These calculated values have been blurred a little, so none is exact

With approximate HSE06, we obtain for Ge occupying one Si site next to a vacant C site in 4H-SiC a neutral-state association energy of 1.14 eV.

Calculations on the Si_Hf substitutional defect paired with substitutional Ca on the Hf site at nearest-neighbour distance in monoclinic HfO2 (P21/c) with approximate HSE06 yield a reaction energy gain for Ca_Hf(-2) + Si_Hf(0) → Ca_Hf–Si_Hf(-2) of 0.57 eV.

With approximate HSE06, we obtain for the 1NN complex of substitutional C on the Si site with S at a site normally held by O in α-quartz SiO2 (P3221) (remark: C_Si–S_O(-2) can rearrange into a lower defect; some electrons of C_Si–S_O(-2) may be the host's own; C_Si–S_O can rearrange into a lower defect; the host may rearrange around C_Si–S_O(-2); some electrons of C_Si(-2) may be the host's own; the host may rearrange around C_Si(-2)) a binding energy (positive if they attract) (C_Si(-2) + S_O(0) → C_Si–S_O(-2)) of 1.94 eV.

With approximate HSE06, we obtain for Ca at a Ga site paired with a Fe atom occupying a Ga site in β-Ga2O3 a binding energy of the pair in charge state +1 of 0.64 eV.

Calculations on N replacing an O atom beside Mg in place of one Hf atom in Hf0.5Zr0.5O2 in hafnia's polar orthorhombic form, with Hf and Zr in alternate (001) planes with approximate HSE06 (remark: the host may rearrange around Mg_Hf–N_O(0); the host may rearrange around Mg_Hf(0)) yield a E_B (neutral) of 2.94 eV.

With approximate HSE06, we obtain for the Ca_Zr-Ge_Zr pair in m-ZrO2 (remark: the host may rearrange around Ca_Zr–Ge_Zr(0)) a thermodynamic 0/-2 level above the valence band of 1.51 eV.

Calculations on Ar interstitial in the 0 charge state in Si (Fd-3m) (diamond-cubic) with approximate r2SCAN yield a migration energy (in all three dimensions) of 0.88 eV.

With approximate HSE06, we obtain for Zn substituting for Al next to a Zr atom occupying an Al site in α-Al2O3 (R-3c) a binding energy (positive if they attract) (Zn_Al(0) + Zr_Al(+1) → Zn_Al–Zr_Al(+1)) of 0.28 eV.